Q: What does ML-r2SCAN+rVV10 give for Ge$_{13}$Sb$_{13}$Te$_{32}$ (space group P1, #1)?
A: The estimated band gap is 0.0 eV.